ML estimates for materials that may not exist (not first-principles results).

ML-r²SCAN+D4 run on TmOCl (space group #6), temperature: 300 finished: lattice contribution to the thermal conductivity at 300 K (directional average, single isotope per element, r2SCAN + BTE) = 7.4 W/mK